| compound | space group | system | theory | ionization potential [eV] |
|---|---|---|---|---|
| PuLa$_{2}$Sr$_{3}$N$_{6}$(1 0 0) surface | C2/m, #12 | from the bulk band edges | ML-HSE06 | 2.9 |